crystal	symmetry	case	method	remark	(+1/0) donor level above the valence band [eV]
Hf3Ni4Sb2As2	I-42m	As-site vacancy	ML-DD-RSH-CAM	further charges may be stable	0.5